Values estimated by a neural network for real and hypothetical materials (not first-principles results):

Within ML-DFT-HSE06, glassy 73.4SiO2-26.6Ta2O5 (mol%) (remark: a learned potential made the glass) is found to have an estimated energy gap including band tails of 5.17 eV. Within ML-r2SCAN+rVV10, amorphous Y68B26Si6 oxide (remark: a learned potential made the glass) is found to have a density of 4.52 g/cc. Within ML-DFT-r2SCAN, Al3Au on amorphous Al2O3 (remark: a learned potential made the glass) is found to have a work per unit area to separate the interface without relaxation of 1.76 J m-2. Within ML-r2SCAN+rVV10, Pu2GeO8·2H2O [No. 70] is found to have a heat of formation of -2.01 eV atom⁻¹. IrNaRb2Cl6 [No. 225] was studied in ML-r2SCAN+rVV10, where its effective mass (holes) equals 3.13 m_0. Within ML-DFT-r2SCAN, the a-SiO2/a-HfO2 interface with Eu–Ra oxide interlayer (cation ratio 50:50) (remark: a learned potential made the glass; this method failed a lab check; the HfO2 is largely crystalline) is found to have a ΔVt of -0.863 V. Within ML-r2SCAN with hybrid band edges, the InP–a-Al0.8Sn0.2O1.6 interface (remark: a learned potential made the glass; this method failed a lab check) is found to have a barrier height for electrons going from InP to Al0.8Sn0.2O1.6 of 1.41 eV. Within ML-HSE06+SOC, In0.125Ga0.875As0.125Sb0.875/GaSb on AlSb(001) (remark: this method failed a lab check) is found to have a barrier height for electrons going from In0.125Ga0.875As0.125Sb0.875 to GaSb of 0.22 eV. Within ML-r2SCAN+U, Mo12Fe3AlHf4O32 [No. 2] is found to have a bulk modulus B of 186 GPa. Within ML-r2SCAN and r2SCAN+rVV10, Ga2CuAgTe2Se2 [No. 5] is found to have an optical permittivity ε_opt of 10.0. Within ML-DFT-r2SCAN, NbO5As [No. 19] is found to have a heat of formation of -2.11 eV atom⁻¹. Within ML-r2SCAN with HSE06 band edges, a Br_Se center in ordered Sc2Se0.5S2.5 [No. 12] (remark: further charges may be stable) is found to have a (+1/0) donor level above the valence band of 0.92 eV.